Approximate values from a learned model

ML-HSE run on FrCaBiCl6 [P312] finished: predicted band gap with spin-orbit coupling = 3.98 eV
ML-r²SCAN run on Sc2TiCu [P4/mmm] finished: interband ε2 (2 eV) = 15.1
ML-r²SCAN run on Ca4CuO5 [I4/m] finished: cohesive energy = 5.31 eV/atom
ML-r²SCAN run on La2Pt9In [Cmmm] finished: lowest plasmon = 12.8 eV